Sc₅NbN₆ (C2/m) by ML-r2SCAN meta-GGA → energy of formation -2.07 eV/atom
LaBeSi4Ni2 (Cmmm) by ML-r2SCAN meta-GGA → energy of formation -0.53 eV/atom
Y4ThN4 (R-3m) by ML-r2SCAN meta-GGA → energy of formation -1.68 eV/atom
KNaCeCl₆ (P6₃/mcm) by ML-r2SCAN+rVV10 → energy of formation -2.25 eV/atom